{"formula": "KTl2Sb3F12", "sg": "Pnma", "xc": "ML-r2SCAN", "remark": "without LO-TO splitting", "top zone-centre optical mode [cm^-1]": 558}
{"formula": "CrCu", "sg": "P2_13", "xc": "ML-r2SCAN", "remark": "without LO-TO splitting", "top zone-centre optical mode [cm^-1]": 284}